O5 Ru1 Sr2 Y1 / ML-estimated highest phonon frequency ω_max / 728 cm⁻¹
ZnSe0.95O0.05 / ML-estimated highest phonon frequency ω_max / 289 cm⁻¹
Br7 Cu2 K3 / ML-estimated highest phonon frequency ω_max / 252 cm⁻¹
Mg<sub>2</sub>As<sub>1.83</sub>P<sub>0.17</sub>O<sub>7</sub> (space group C2/m) / ML-estimated highest phonon frequency ω_max / 1079 cm⁻¹